Estimates, from a fitted model

# ML-estimated enthalpy of formation [eV/at.]; ML-estimated thermal conductivity [W/(m K)]
trigonal Ba$_{5}$Pt$_{2}$O$_{9}$ (#150) = -2.26 1.61
Ga$_{4}$Ir = -0.36 8.2
ordered Zr$_{0.5}$Ti$_{0.5}$S$_{2}$ = -1.59 4.21
PtN = 0.35 76
BHNaO5P = -2.35 2.19
PrCr$_{3}$O$_{6}$ = -2.75 3.71
K$_{3}$InSe$_{3}$ = -1.23 0.93
Sb$_{2}$O$_{2}$C$_{2}$ = -0.27 4.86
Cs$_{4}$Ga$_{9}$S$_{9}$ = -1.09 1.30
CeZr4 = -0.05 11.0
Hg$_{3}$GeCl$_{2}$ = -0.50 1.01
MgH$_{6}$SeO$_{7}$ = -1.32 1.57
tetragonal HfNi$_{8}$ (#139) = -0.26 43.4
K$_{5}$NaGdCd$_{3}$Cl$_{15}$ = -2.02 0.75
Sn$_{3}$Pd$_{2}$ = -0.51 28.9
CMn₃O₈ = -1.73 6.5
La3Sb3Ni2O14 = -2.42 2.87
Ag$_{5}$Te$_{3}$ = -0.12 0.61
Ni(AlH$_{4}$)$_{2}$ = -0.02 9.8
NiOPPr = -2.07 4.89
Cd$_{3}$Fe = 0.13 13.8
ErIO = -2.99 3.07
SrBi$_{2}$O$_{4}$ = -1.82 1.76
hexagonal WRu$_{2.5}$Ir$_{0.5}$ (#194) = -0.16 29.8